Values estimated by a neural network (not first-principles results):

Q: What does ML-DFT-r2SCAN give for amorphous SiO2/HfO2 with an oxide layer of 50% Al and 50% Zr (remark: a learned potential made the glass; this method failed a lab check; the HfO2 is largely crystalline)?
A: The threshold shift is 0.04 V.

Task: estimate the ML-DFT-r2SCAN result for Cd2GeSbP3 [Cc] (remark: without LO-TO splitting).
Answer: highest zone-center phonon 391 cm-1

Q: What does ML-DFT-r2SCAN give for amorphous Si92Ca8 oxynitride with 40% N (remark: a learned potential made the glass)?
A: The static dielectric constant is 6.5.

Task: estimate the ML-DFT-r2SCAN result for ZnP2 [P3m1].
Answer: mean linear thermal expansion at 300 K 7 ppm/K

Task: estimate the ML-r2SCAN with HSE06's shift result for amorphous silver-germanium-arsenic-antimony (20 at.% Ag, 34 at.% Ge, 10 at.% As and 36 at.% Sb) (remark: a learned potential made the glass; this method failed a lab check).
Answer: predicted Tauc gap 0.3 eV

Task: estimate the ML-DFT-HSE06 result for the (011) surface of Sc(NH3)I3 [P-1] (from the bulk band edges).
Answer: ionization potential 6.5 eV

Q: What does ML-r2SCAN+U give for orthorhombic magnesium iron yttrium oxide (MgFeYO4) [Imma] (absolute temperature 300 K)?
A: The isotopically pure lattice thermal conductivity is 13 W/(m K).

Task: estimate the ML-DFT-r2SCAN result for the ErAu/GaN(10-10) interface.
Answer: interface energy -0.3 J/m²